Surrogate-model predictions for materials that may not exist.

We ran ML-r²SCAN on a learned potential's paths on oxygen vacancy (v_O) diffusion in Mg4HfTi3O12 in I4mm (ion charge: -2, path: the easiest) and found that its migration barrier is 0.8 eV.
We ran ML-r²SCAN+rVV10 on a-SiO2-K2O-Na2O (molar ratio 65.8:26.8:7.4) (remark: a learned potential made the glass) and found that its Young's modulus E is 37 GPa.
When the (012) facet of SrLaZrTaO4N2 in P21 is calculated with ML-DFT-r2SCAN, the γ_surf is 1.4 J m-2.
When C8H24N4P4 in I41/a (absolute temperature 300 K) is calculated with ML-DFT-r2SCAN, the phonon thermal conductivity of the isotopically pure crystal is 2.1 W/(m K).
We ran ML-DFT-r2SCAN on a-Si0.65Y0.35O0.73N0.73 (remark: a learned potential made the glass) and found that its static dielectric constant is 12.
We ran ML-r²SCAN+rVV10 on a-In2O3-Ga2O3-SiO2-SnO2 (molar ratio 19.4:19.4:33.3:27.8) (remark: a learned potential made the glass) and found that its mass density ρm is 5.3 g/cm³.
We ran an ML model of the study of adsorption in HSE06 (starting from r²SCAN's structures) on the (20-1) surface of FeCo7As8 in Pm and found that its Ead of H using HSE06 is -0.2 eV.
We ran ML-r²SCAN+rVV10 with HSE06 band edges on the Na2PtO2 (010)/Sr3Sn2O7 (100) heterojunction and found that its valence band step from Sr3Sn2O7 to Na2PtO2 is 1.6 eV.
When the Pt2Si/4H-SiC (000-1) interface is calculated with ML-DFT-r2SCAN, the γ_int is 1.3 J m-2.
When the Pt5Ga3/Si (111) interface, with interfacial Mo is calculated with ML-DFT-r2SCAN, the γ_int is 0.0 J m-2.
When MgInGaSn2Se8 in C2 is calculated with ML-DFT-r2SCAN, the direction-averaged phonon thermal conductivity of the isotopically pure crystal at 300 K from the Boltzmann transport equation with r2SCAN is 2.0 W/(m K).
When YbNiB4 in Pbam is calculated with ML-DFT-r2SCAN, the E_form is -0.5 eV/atom.